Predictions of a model fitted to DFT for possibly hypothetical materials (not first-principles results):

Within ML-r2SCAN+rVV10 with HSE06 band edges, Pnma CaZrO3(100) on I-42d CuBSe2(101) is found to have a valence offset (film less substrate) of -3.1 eV.

cubic SrTiO$_{3}$(100)/cubic MgAl$_{2}$O$_{4}$(100) was studied in ML-r2SCAN+rVV10 with HSE06 band edges, where its valence offset (film less substrate) equals 1.5 eV.